## Ca₃Hf₂TiN₆ (space group C2/m, No. 12), evaluated at temperature T = 300 K
ML-r2SCAN meta-GGA results
lattice contribution to thermal conductivity in the isotopically pure limit: 6.5 W/m·K

## Mn₂Fe(PO₄)₃ (space group C2/c, No. 15), evaluated at temperature T = 300 K
ML-r²SCAN+U results
lattice contribution to thermal conductivity in the isotopically pure limit: 1.56 W/m·K

## Mg₉AlV₃O₁₆ (space group P2₁/m, No. 11), temperature: 300
ML-r2SCAN meta-GGA results
isotropic average of the lattice thermal conductivity tensor at room temperature without isotopic disorder (phonon Boltzmann equation, r2SCAN meta-GGA): 12.0 W/m·K

## GaGe₂LiTe₆ (space group I-4, No. 82), temperature: 300
ML-r²SCAN+rVV10 results
isotropic average of the lattice thermal conductivity tensor at room temperature without isotopic disorder (phonon Boltzmann equation, r2SCAN meta-GGA): 1.34 W/m·K